Estimated by a model fitted to DFT

alpha-GaN, Mn_Ga-Zr_Ga pair by ML-estimated HSE06 (remark: shallow levels aren't counted) -> transition level above valence band (+2/+1) 0.41 eV
rutile GeO2, interstitial Mo carrying total charge +3 by estimated r2SCAN -> migration barrier 2.06 eV
alpha-Al2O3 (R-3c), Fe on Al's site next to a vacancy of O by ML-predicted HSE06 -> binding energy of the +1 complex 1.35 eV
SiGe, ordered as zinc blende (the real alloy is random), nearest-neighbor pair of interstitial fluorine and hydrogen in place of one germanium atom by ML-estimated HSE06 (remark: shallow levels aren't counted) -> thermodynamic charge transition level (0/-2) from the valence band 0.97 eV
SnO2 (P42/mnm), W migration by the interstitial mechanism, rutile, charge +1 by estimated HSE06 -> hopping barrier for long-range diffusion 1.37 eV
SiC (F-43m), W migration by the vacancy mechanism, 3C, on Si's site, paired with a vacancy of Si, charge -2 by ML-estimated r2SCAN -> energy barrier for diffusion (excluding formation) 3.92 eV
alpha-SnO (P4/nmm), beryllium atom at an interstitial site beside gallium on the tin site by ML-predicted HSE06 -> energy released by the reaction Ga_Sn(-1) + Be_i(+2) → Ga_Sn–Be_i(+1) 0.92 eV
ZnO (P63mc), Au atom at an interstitial site in the +3 charge state, wurtzite by ML-estimated r2SCAN -> migration enthalpy 1.3 eV
ferroelectric orthorhombic HfO2, Ag atom occupying a Hf site paired with a Cu atom occupying a Hf site by ML-HSE06 (remark: shallow levels aren't counted) -> thermodynamic charge transition level (-3/-4) from the valence band 2.16 eV
zinc-blende GaP, substitutional N on the P sublattice diffusing with a P vacancy with charge +1 by ML-predicted r2SCAN -> long-range migration barrier 2.75 eV
hexagonal La2O3 (P-3m1), B on the La site paired with Hf at a La site by estimated HSE06 -> binding energy, neutral complex from neutral partners 0.59 eV
Si (Fd-3m), Al migration by the interstitial mechanism, diamond-cubic, charge 0 by estimated HSE06 -> rate-limiting migration barrier 1.32 eV
zinc-blende GaAs (F-43m), 1NN complex of an interstitial Na atom with C at a site normally held by Ga by ML-HSE06 (remark: shallow levels aren't counted) -> +2/0 level below the conduction band minimum 0.54 eV
diamond, extra H atom between lattice sites adjacent to the Cl_i defect by ML-estimated HSE06 -> binding energy of the neutral pair 2.97 eV
zinc-blende ZnSe, Al_Zn substitution paired with substitutional B on the Zn sublattice by estimated HSE06 -> complex binding energy for total charge 0 0.53 eV
wurtzite BeO, first-neighbour pair formed by substitutional Ge on the Be site and the F_O substitutional defect by ML-predicted HSE06 -> binding energy (positive if they attract) (F_O(+1) + Ge_Be(0) → F_O–Ge_Be(+1)) 1.04 eV
α-quartz SiO2 (P3221), nearest-neighbor pair of a K interstitial and P at a Si site by surrogate HSE06 (remark: shallow levels aren't counted) -> position of the 0/-2 level above the VBM 7.41 eV
beta-Si3N4 (P63/m), C on the Si sublattice and the Te-on-N substitution side by side by surrogate HSE06 -> stabilization energy of the pair in C_Si(-1) + Te_N(+1) → C_Si–Te_N(0) 3.09 eV
germanium, Se on Ge's site next to Si on Ge's site by estimated HSE06 (remark: shallow levels aren't counted) -> CBM-referenced depth of ε(+1/0) 0 eV
zircon, ZrSiO4, first-neighbour pair formed by Re substituting for Si and the Sc_Zr substitutional defect by surrogate HSE06 (remark: shallow levels aren't counted) -> transition level for +1/0 relative to the VBM 3.26 eV
β-Ga2O3, Mo on the Ga site next to W on the Ga site by ML-HSE06 (remark: shallow levels aren't counted) -> ε(+1/0) above the valence band maximum 3.44 eV
YOF (R-3m), Hf_int in charge state 0, rhombohedral by ML-estimated HSE06 -> migration enthalpy 1.87 eV
monoclinic ZrO2, Ge at a Zr site paired with Zn at a Zr site by ML-HSE06 (remark: shallow levels aren't counted) -> 0/-2 charge-state transition energy above the VBM 1.36 eV
zinc-blende BAs, Cr in interstitial configuration, q = +3 by ML-predicted HSE06 -> energy barrier for diffusion (excluding formation) 2.52 eV
ceria (CeO₂) (Fm3̄m, cubic), defect pair of a vanadium interstitial defect and substitutional Y on the Ce site by ML-estimated DFT-HSE06 (remark: shallow levels aren't counted) -> (3+/2+) CTL above the VBM 1.43 eV
CuAu-I ordered InGaAs2 (P-4m2), Mg on Ga's site next to interstitial Fe, an ordered alloy by ML-estimated HSE06 -> binding energy of the neutral pair 1.05 eV
rhombohedral LaAlO3 (R-3c), substitutional Sn on the Al sublattice next to W substituting for Al by ML-predicted HSE06 (remark: shallow levels aren't counted) -> E_C − ε(+2/+1) 0.91 eV
cubic CdTe, complex of an extra, interstitial Co atom and a Cu interstitial by ML-predicted HSE06 -> complex binding energy for total charge 0 -0.07 eV
BN (P63/mmc), interstitial Co, q = 0, hexagonal by ML-r2SCAN -> migration barrier 0.19 eV
zinc-blende GaSb, Ca_Ga bound to a nearest-neighbour Ga vacancy, q = +2 by ML-HSE06 -> migration enthalpy 1.81 eV